These calculated values have been blurred a little, so none is exact

Q: What does approximate r2SCAN give for As_int^+3 in SiC (4H)?
A: The migration barrier (within the (0 0 1) plane) is 2.78 eV.